Ge2S6Sn in Ibam was studied in ML-r2SCANh, where its high-frequency dielectric constant ε∞ equals 4.81.

dysprosium(III) tungstate in C2/c was studied in ML-HSE06, on the structure from r2SCAN, where its ion-clamped dielectric constant from the HSE06 hybrid functional equals 3.70.

melt-quenched amorphous (In2O3)0.471(MgO)0.529 was studied in ML-DFT-r2SCAN (remark: a learned potential made the glass), where its static relative permittivity equals 14.1.

tetragonal HfSiS(001)/rhombohedral B6P(10-11) was studied in ML-r2SCAN+rVV10 with HSE06 band edges (remark: this method failed a lab check), where its n-type barrier height equals 1.27 eV.

Within ML-DFT-r2SCAN, the (101) surface of LaZnPO in P4/nmm (from the bulk band edges) is found to have an ionization potential (IP) of 3.81 eV.

Within ML-DFT-r2SCAN, a neutral In vacancy defect in InSc2V in Cmcm (In-rich) is found to have an energy of formation of 2.67 eV.

Within ML-DFT-r2SCAN, Zr6GaC4 in P63/mmc is found to have a formation energy from the elements of -0.90 eV per atom.

Within ML-r2SCAN+rVV10, Hf4In2K4O21Si4 in P21 is found to have a static k value of 10.7.

Within ML-DFT-HSE06, N replacing O in magnesium diselenite in Pbcn (remark: further charges may be stable) is found to have a (0/-) thermodynamic transition level above the valence band edge of 1.22 eV.

A neutral Te vacancy defect in ordered Cd0.125Zn0.875Te in F-43m (Te-rich) was studied in ML-DFT-r2SCAN, where its energy of formation equals 2.94 eV.

AgAu2K2 in C2/m was studied in ML-DFT-r2SCAN, where its bulk elastic modulus equals 29.8 GPa.

Cl2O5 in R3 (at T = 300 K) was studied in ML-r2SCAN+rVV10, where its isotopically pure lattice thermal conductivity equals 1.12 W/m·K.